Surrogate-model predictions for known or invented materials (not first-principles results):

Calculations on two-layer HfZrSe₆ with ML-r²SCAN+rVV10 (remark: this method failed a lab check) yield a work of separation of 0.331 J/m².
Calculations on two-layer ThS₃ with ML-r²SCAN+rVV10 (remark: this method failed a lab check) yield a work of separation of 0.279 J/m².
Calculations on two-layer AlGeSe with ML-r²SCAN+rVV10 (remark: this method failed a lab check) yield a work of separation of 0.241 J/m².
Calculations on two-layer TaSe₂ with ML-r²SCAN+rVV10 (remark: this method failed a lab check) yield a work of separation of 0.359 J/m².
With ML-r²SCAN+rVV10, we obtain for two-layer Ag₂Se (remark: this method failed a lab check) a work of separation of 0.374 J/m².
Calculations on bilayer CaPS3 with ML-r²SCAN+rVV10 (remark: this method failed a lab check) yield a work of separation of 0.203 J/m².
Calculations on two-layer PdSbS with ML-r²SCAN+rVV10 (remark: this method failed a lab check) yield a work of separation of 0.504 J/m².
Calculations on two-layer As₂Te₂S with ML-r²SCAN+rVV10 (remark: this method failed a lab check) yield a work of separation of 0.326 J/m².
With ML-r²SCAN+rVV10, we obtain for two-layer MgBr₂ (remark: this method failed a lab check) a work of separation of 0.175 J/m².
Calculations on two-layer TaFeS₄ with ML-r²SCAN+rVV10 (remark: this method failed a lab check) yield a work of separation of 0.339 J/m².
With ML-r²SCAN+rVV10, we obtain for two-layer CdSO₃(H₂O) (remark: this method failed a lab check) a work of separation of 0.349 J/m².
With ML-r²SCAN+rVV10, we obtain for two-layer CaPSe₃ (remark: this method failed a lab check) a work of separation of 0.215 J/m².
Calculations on two-layer HfTe₂ with ML-r²SCAN+rVV10 (remark: this method failed a lab check) yield a work of separation of 0.310 J/m².
With ML-r²SCAN+rVV10, we obtain for two-layer GaSTe (remark: this method failed a lab check) a work of separation of 0.285 J/m².
With ML-r²SCAN+rVV10, we obtain for two-layer WSe₂ (remark: this method failed a lab check) a work of separation of 0.350 J/m².
Calculations on two-layer CuGaP₂Se₆ with ML-r²SCAN+rVV10 (remark: this method failed a lab check) yield a work of separation of 0.279 J/m².
Calculations on two-layer FeC₂N₂S₂ with ML-r²SCAN+rVV10 (remark: this method failed a lab check) yield a work of separation of 0.217 J/m².
Calculations on two-layer GeTeSe with ML-r²SCAN+rVV10 (remark: this method failed a lab check) yield a work of separation of 0.286 J/m².
With ML-r²SCAN+rVV10, we obtain for bilayer Ga2Si2O5(OH)4 (remark: this method failed a lab check) a work of separation of 0.371 J/m².
Calculations on two-layer VMoS₄ with ML-r²SCAN+rVV10 (remark: this method failed a lab check) yield a work of separation of 0.367 J/m².
Calculations on two-layer NbCoTe₂ with ML-r²SCAN+rVV10 (remark: this method failed a lab check) yield a work of separation of 0.372 J/m².
Calculations on bilayer YAgP2Se6 with ML-r²SCAN+rVV10 (remark: this method failed a lab check) yield a work of separation of 0.249 J/m².
With ML-r²SCAN+rVV10, we obtain for two-layer LiFeI₄ (remark: this method failed a lab check) a work of separation of 0.206 J/m².
Calculations on two-layer HfNiTe₆ with ML-r²SCAN+rVV10 (remark: this method failed a lab check) yield a work of separation of 0.354 J/m².
With ML-r²SCAN+rVV10, we obtain for bilayer OFeTe3 (remark: this method failed a lab check) a work of separation of 0.353 J/m².
With ML-r²SCAN+rVV10, we obtain for two-layer Y₂CBr₂ (remark: this method failed a lab check) a work of separation of 0.214 J/m².
With ML-r²SCAN+rVV10, we obtain for two-layer Sr₂FeO₃Cl (remark: this method failed a lab check) a work of separation of 0.349 J/m².
Calculations on two-layer ScPSe₄ with ML-r²SCAN+rVV10 (remark: this method failed a lab check) yield a work of separation of 0.249 J/m².
With ML-r²SCAN+rVV10, we obtain for two-layer AgBiP₂Se₆ (remark: this method failed a lab check) a work of separation of 0.262 J/m².
With ML-r²SCAN+rVV10, we obtain for two-layer Ga₂Si₄O₁₁ (remark: this method failed a lab check) a work of separation of 0.270 J/m².
With ML-r²SCAN+rVV10, we obtain for two-layer ZrTeSe (remark: this method failed a lab check) a work of separation of 0.295 J/m².